Surrogate-model predictions

{"compound": "Ce(111) bonded to Al₂SiO₅(001) (andalusite type)", "method": "ML-estimated r2SCAN+rVV10", "remark": "this method failed a lab check: a work of adhesion's change between two substrates", "work of separation [J/m²]": 1.99}